# Approximate values from a learned model for materials that may not exist (not calculations)

* Be3Hg3P2S9 in Fm-3m: ML-r2SCAN+D4 (remark: without LO-TO splitting) top zone-centre optical mode 661 1/cm
* film of a-Sr$_{0.7}$Nb$_{0.3}$O$_{1.45}$ on 4H-SiC: ML-r2SCAN with hybrid band edges (remark: a learned potential made the glass; this method failed a lab check) CBM of the insulator relative to the semiconductor -0.35 eV
* orthorhombic Be$_{3}$LiNa$_{3}$K$_{2}$F$_{12}$ in Cmcm: ML-HSE predicted band gap E$_{g}$ 9.46 eV
* Ge$_{12}$Se$_{88}$ glass (at.%): ML-r2SCAN+rVV10 (remark: a learned potential made the glass) ΔE$_{form}$ -0.01 eV per atom
* Ge(111) with a Nb$_{3}$Sb overlayer: ML-r2SCAN with HSE06 band edges (remark: this method failed a lab check) electron injection barrier 0.52 eV
* GaInAs2 in P-4m2, As on Ga's site: ML-DD-RSH-CAM (remark: further charges may be stable) donor level (+1/0) above E$_{v}$ 0.63 eV
* double-layer Cu$_{2}$WSe$_{4}$: ML-r2SCAN+rVV10 (remark: this method failed a lab check) separation work 0.308 J m-2
* (010)-oriented orthorhombic Ag$_{2}$Cu$_{4}$RbCsSe$_{4}$ surface in Pmc2$_{1}$: ML-r2SCAN+rVV10 surface energy per unit area 0.35 J m-2
* Al$_{3}$Ga/a-ZrO$_{2}$ stack: ML-r²SCAN (remark: a learned potential made the glass) unrelaxed work of adhesion 1.99 J m-2
* amorphous SiO2/HfO2 with an oxide layer of 50% Dy and 50% V: ML-r²SCAN (remark: a learned potential made the glass; this method failed a lab check; the HfO2 is largely crystalline) shift in threshold voltage -0.222 V
* orthorhombic CoCr$_{3}$Zr$_{2}$ in Cmcm: ML-r²SCAN predicted band gap E$_{g}$ 0.00 eV
* CsS(011)/SnS$_{2}$(0001) junction: ML-r2SCAN+rVV10 with HSE06 band edges VBM of the film relative to the substrate 1.64 eV